## interface of LaAl0.25Y0.75O3 with La0.5Y0.5LuO3 on a (001) SrSnO3 substrate
an ML model of a dielectric-dependent hybrid+SOC results
remark: this method failed a lab check
conduction band offset ΔE_c (positive if lower in LaAl0.25Y0.75O3): 0.10 eV

## strontium copper hafnium selenide Sr2Cu2HfSe5 (#12)
ML-hybrid DFT (HSE06) results
predicted E_gap: 0.73 eV

## gallium arsenide (110)/gadolinium titanate (110) interface
ML-r2SCAN+rVV10 results
remark: this method failed a lab check
ideal work of separation: 0.51 J/m2

## AlZnSbTe (#31)
ML-HSEsol results
ε_∞: 8.7

## calcium zinc oxide Ca5ZnO6 (#12), copper at an interstitial site, at the allowed chemical potentials that minimize its formation energy
ML-r2SCAN with HSE06 band edges results
remark: further charges may be stable
E_form (E_F at midgap): 2.57 eV

## strontium fluoride iodide (011) (#62)
ML-r2SCAN+rVV10 results
VBM depth below vacuum: 6.32 eV

## YFeIr2 intermetallic (#166), (0001) slab
ML-DFT (r2SCAN) results
WF: 2.85 eV

## potassium silver nickel bromide K2AgNiBr6 (#87)
ML-r2SCAN+U+rVV10 results
predicted E_gap: 0.00 eV

## lutetium scandium aluminum oxide Lu3Sc2Al3O12 (#230)
ML-DFT (r2SCAN) results
r2SCAN-calculated ε_inf: 3.71

## zinc fluoborate (110) (#15), from the bulk band edges
ML-r2SCAN+rVV10 results
VBM depth below vacuum: 10.86 eV

## P63/mmc Zr2InN(0001) on Fm-3m Na2Se(111)
ML-r2SCAN+rVV10 results
remark: this method failed a lab check
ideal work of separation: 0.70 J/m2

## scandium oxide (110)/lithium selenide (110) heterointerface, coincidence cell 2
ML-r2SCAN+rVV10 with HSE06 band edges results
valence band offset ΔE_v (positive if lower in Li2Se): -1.99 eV

## amorphous Ni45Hf36Nb19 oxide
ML-r2SCAN+rVV10 results
remark: a learned potential made the glass
tensile modulus: 118 GPa

## (Sr,P)O_x-inserted amorphous SiO2/HfO2 (inserted cations: 75% Sr, 25% P)
ML-DFT (r2SCAN) results
remark: a learned potential made the glass; this method failed a lab check; the HfO2 is largely crystalline
change in threshold voltage: -0.944 V

## Ac5O4(SeO3)2I3 (C2/m)
ML-r2SCAN and HSE06 results
static relative permittivity: 16.6

## Ca3Cu3Zn (P4/m)
ML-DFT (r2SCAN) results
modulus of rigidity (G): 19.0 GPa

## Cu3Au(111)/lanthanum oxychloride (001) interface
ML-r2SCAN+rVV10 with HSE06 band edges results
Schottky barrier height for electrons: 2.01 eV

## interface between Ta2Co and H-terminated diamond(111)
ML-DFT (r2SCAN) results
interfacial energy: 1.74 J/m2

## SnBe2SiAs4 (#82), phosphorus substituting for silicon, at the allowed chemical potentials that minimize its formation energy
ML-r2SCAN with HSE06 band edges results
remark: further charges may be stable
E_form (E_F at midgap): 1.06 eV

## strontium zinc niobate (11-20) (#164)
an ML model of the study of adsorption in HSE06 (starting from r2SCAN's structures) results
HSE06 adsorption energy of OH: 1.10 eV

## calcium lead ruthenium oxide CaPb2RuO6 (#14)
ML-hybrid DFT (HSE06) results
predicted E_gap: 0.79 eV

## amorphous niobium lutetium oxide (Nb0.84Lu0.16O2.34)
ML-r2SCAN+rVV10 results
remark: a learned potential made the glass
mass per unit volume: 4.87 g/cm3

## radium strontium indium phosphide RaSr8InP6 (#160)
ML-r2SCAN+rVV10 results
formation energy from the elements: -1.18 eV atom⁻¹

## palladium monosilicide (101)/sodium bromide (100) interface
ML-r2SCAN+rVV10 results
remark: this method failed a lab check
ideal work of separation: 0.39 J/m2

## CdCu2GeSe2S2 (#5), silver substituting for cadmium
an ML model of the study of a defect (r2SCAN, against HSE06's band edges) results
remark: further charges may be stable
defect formation energy for a midgap Fermi level, minimized over the allowed atomic chemical potentials: 0.26 eV

## SrLaBi intermetallic (#53)
ML-r2SCAN+rVV10 results
predicted E_gap: 0.00 eV

## In0.125Al0.875P/GaAs0.25P0.75 on Al0.125Ga0.875P(001)
ML-HSE06+SOC results
remark: this method failed a lab check
valence band offset ΔE_v (positive if lower in GaAs0.25P0.75): -0.64 eV

## P-6m2 GaSe(0001) on Fm-3m Xe(110), fit 3
ML-r2SCAN+rVV10 with HSE06 band edges results
valence band offset ΔE_v (positive if lower in Xe): 2.68 eV

## Pd6AuZn intermetallic (#12), (101) slab
ML-DFT (r2SCAN) results
WF: 5.11 eV

## zinc tetraphosphide (#92), carbon substituting for phosphorus, at the allowed chemical potentials that minimize its formation energy
ML-r2SCAN with HSE06 band edges results
remark: further charges may be stable
E_form (E_F at midgap): 1.70 eV

## TaFe2 (Immm)
ML-r2SCAN, quasi-harmonic to first order results
direction-averaged linear expansion coefficient α_L(300 K) computed with the r2SCAN functional: 7.3 10⁻⁶/K

## barium lanthanum copper sulfide BaLaCuS3 (#5)
ML-r2SCAN+rVV10 results
hole effective mass m_h*: 1.65 m0